Within ML-r2SCAN with HSE06 band edges, Cl_{O} in TiSc₂CaO₆ (R3) (Δμ at the growth limit of lowest defect ΔHf) (remark: further charges may be stable) is found to have an E_form (EF at midgap) of 0.41 eV.
Within ML-r2SCAN+U, CuYNaF₆ (P312) is found to have a heat of formation of -3.26 eV per atom.
Within ML-r2SCAN, the (10-14) surface of Ta2Mo2C3 (R-3m) is found to have a surface formation energy of 2.02 J/m^2.
The (1 0 0) surface of Al₂ZnGeSb₄ (I4̄) (from the bulk band edges) was studied in ML-r2SCAN+rVV10, where its IP equals 4.75 eV.
Bi₂O (P2/m) was studied in ML-HSE06, where its estimated band gap equals 0.00 eV.
Within ML-r2SCAN+rVV10, the (1 0 0) surface of PdMg₂Te₂ (I4̄2d) is found to have an IP of 4.62 eV.
Within ML-r2SCAN+rVV10, InCo₃GeS₂ (R3̄m) is found to have a heat of formation of -0.31 eV per atom.
Pa₂Mg₃O₈ (Cmce) was studied in ML-r2SCAN, where its αV/3 at 300 K equals 8.2 ppm/K.
N₂B₃Rh₄ (C2/m) was studied in ML-HSE06, where its estimated band gap equals 0.00 eV.
Within ML-r2SCAN, GaCoLa₃S₇ (P6₃) (remark: without LO-TO splitting) is found to have a highest phonon wavenumber at q = 0 (without LO–TO splitting) of 381 cm⁻¹.
NiBa₃Sb₂O₉ (P3̄m1) was studied in ML-HSE06, where its estimated band gap equals 1.91 eV.
Co₁₂InZn₁₆Ca₂Sb₃ (P4/mmm) was studied in ML-r2SCAN, where its plasma energy ħω_p (r2SCAN) equals 2.72 eV.
Within ML-HSE06 + spin-orbit coupling, the Si₁₋ₓGeₓ (x = 0.78125)–Sn heterointerface on a (001) Si substrate (remark: this method failed a lab check) is found to have an electron barrier from the first layer into the second layer of -0.11 eV.
TiGd₂FeO₅N (P6̄m2) was studied in ML-r2SCAN+U, where its heat of formation equals -2.88 eV per atom.
LiBaInF6 (P1) was studied in ML-r2SCAN, where its heat of formation equals -3.37 eV per atom.
Zr-La-O glass (cation ratio Zr:La = 81:19) was studied in ML-r2SCAN (remark: a learned potential made the glass), where its DC dielectric constant equals 24.4.